# Estimates from a network trained on simulations for materials that may not exist (not first-principles results)

We ran ML-r2SCAN on the (01-15) surface of Zr2Sc3Ir (space group R-3m) and found that its vacuum work function is 3.4 eV.
When Ge in Co at 500 K is calculated with ML-r2SCAN, the ΔG_seg (bulk → GB) is -0.3 eV.
When RbLiBaCl4 (space group Pc, No. 7) is calculated with ML-r2SCAN+rVV10, the electron effective mass is 0.5 m_0.
When the Td-WTe2/1L-ZrS2 contact is calculated with ML-r2SCAN+rVV10 with HSE06 band edges (remark: this method failed a lab check), the n-type Schottky barrier is 0.3 eV.
When a GaAsP (P fraction 0.0625)/AlGaAs (Al fraction 0.25) heterostructure (substrate: GaAs(001)) is calculated with ML-HSE06+SOC (remark: this method failed a lab check), the valence band lineup (GaAs0.9375P0.0625 measured from Al0.25Ga0.75As) is 0.1 eV.
We ran ML-r2SCAN+rVV10 on C15 LuIr2(111) deposited on tetragonal ScPO4(100) (remark: this method failed a lab check) and found that its work of interfacial separation is 1.6 J m-2.
When the (102) surface of BaZn3Se4 (space group C2) is calculated with ML-r2SCAN+rVV10, the γ_surf is 0.5 J m-2.
We ran ML-r2SCAN on the (110) surface of Cr2Al (space group Fd-3m) and found that its γ_surf is 2.2 J m-2.
When Pb(111) on C(111) (diamond structure) is calculated with ML-r2SCAN+rVV10 with HSE06 band edges, the n-type Schottky barrier is 3.8 eV.
When a (010)-oriented surface of ordered Sn0.5Si0.5O2 (space group Pnna, No. 52) (from the bulk band edges) is calculated with ML-r2SCAN, the VBM depth below vacuum is 8.6 eV.
We ran ML-r2SCAN+U and HSE06 on Dy2NiMoO6 (space group P21/c) and found that its ε_∞ is 5.0.
We ran ML-r2SCAN on the neutral N vacancy (VN) in Ce8O2N (space group C2/m, No. 12) (N-rich) and found that its defect formation energy is 3.9 eV.
We ran ML-HSE06 on a N dopant on an O site (NO) in Ca7In14As2PdO34 (space group Pmmn, No. 59) (remark: further charges may be stable) and found that its acceptor level (0/−) above E_v is 1.2 eV.
We ran ML-r2SCAN with HSE06 band edges on interstitial O (O_i) in YBiO2S (space group P3m1, No. 156) (at the defect's most favorable μ limit) (remark: further charges may be stable) and found that its formation energy for E_F in the middle of the band gap is 1.1 eV.
When TiYB4 (space group P-3m1, No. 164) is calculated with ML-r2SCAN, the compression modulus is 205 GPa.
We ran ML-r2SCAN+rVV10 on monoclinic ZnWO4(010) deposited on pyrite-type PdAs2(100) (remark: this method failed a lab check) and found that its work of interfacial separation is 0.5 J m-2.
We ran ML-HSE06 on non-crystalline silicon tantalum oxide (Ta/(Si+Ta) = 0.15) (remark: a learned potential made the glass) and found that its estimated gap with tail states is 5.7 eV.
When amorphous Al71Si18Sc11 oxide is calculated with an ML model of a learned potential, the mass per unit volume is 2.9 g/cm³.
When an In0.5Al0.1875Ga0.3125As/GaAsSb (Sb fraction 0.75) heterostructure (substrate: GaSb(110)) is calculated with ML-HSE06+SOC (remark: this method failed a lab check), the valence band lineup (In0.5Al0.1875Ga0.3125As measured from GaAs0.25Sb0.75) is -0.5 eV.
When Zr2O3 (space group P212121) is calculated with ML-r2SCAN, the m_h is 1.9 m_0.
We ran ML-r2SCAN with HSE06's shift on non-crystalline lead indium tellurium oxide (In/(Pb+In+Te) = 0.17, Te/(Pb+In+Te) = 0.12) (remark: a learned potential made the glass; this method failed a lab check) and found that its estimated optical band gap (Tauc) is 2.7 eV.
When the Ca impurity in Pt at T = 900 K is calculated with ML-r2SCAN, the ΔG_seg (bulk → GB) is -0.7 eV.
We ran ML-r2SCAN+rVV10 with HSE06 band edges on Pnma Bi2S3(100) on P63/mmc WSe2(0001), fit 2 and found that its valence band lineup (Bi2S3 measured from WSe2) is -1.0 eV.
We ran ML-r2SCAN+rVV10 with HSE06 band edges on D03 Fe3Si(111) deposited on cubic SrF2(111) (remark: this method failed a lab check) and found that its n-type Schottky barrier is 2.3 eV.
We ran ML-r2SCAN+D3 on non-crystalline Ge–Si–As–Se–S (20 at.% Ge, 10 at.% Si, 26 at.% As, 5 at.% Se and 39 at.% S) (remark: a learned potential made the glass) and found that its estimated bandgap without tail states is 1.8 eV.
We ran ML-HSE06 on Mg on Se's site in BiGeSe3 (space group R-3) (remark: further charges may be stable) and found that its acceptor level (0/−) above E_v is 0.8 eV.
When Fm-3m CoSi2(111) on F-43m ZnSe(110), fit 2 is calculated with ML-r2SCAN+rVV10 with HSE06 band edges (remark: this method failed a lab check), the n-type Schottky barrier is 0.7 eV.
We ran ML-r2SCAN+rVV10 on non-crystalline silicon aluminum gallium oxide (Al/(Si+Al+Ga) = 0.33, Ga/(Si+Al+Ga) = 0.21) (remark: a learned potential made the glass) and found that its density (d) is 3.0 g/cm³.
When a-Fe–Co–Hf–B (34 at.% Fe, 25 at.% Co, 8 at.% Hf and 33 at.% B) is calculated with ML-r2SCAN (remark: a learned potential made the glass), the density (d) is 8.5 g/cm³.
When BiFeTeS6 (space group P-31c) is calculated with ML-r2SCAN+U, the electron effective mass is 2.3 m_0.
When DyAlSi2 (space group Cmcm, No. 63) is calculated with ML-r2SCAN, the shear modulus is 50 GPa.
When a neutral N vacancy in GaTa3N6 (space group R-3) (N-rich) is calculated with ML-r2SCAN, the defect formation energy is 2.5 eV.